Approximate values from a learned model for possibly hypothetical materials:

* MgTi4O8 (space group P1): ML-r2SCAN+U mh* 6.6 m₀
* amorphous Ti65B27Hf8: ML-r2SCAN meta-GGA (remark: a learned potential made the glass) mass density ρm 5.56 g/cm^3